ML estimates.

Compound, Symmetry, Case, Functional, Conduction band minimum below the vacuum level [eV]
MgGa2SnAs4, I-42m, "(001) surface, from the bulk band edges", ML-r²SCAN+rVV10, 4.22
hexagonal YPO₄ (yttrium phosphate), "P6₂22, hexagonal", "(101̄0) slab, from the bulk band edges", ML-DFT-r2SCAN, 2.05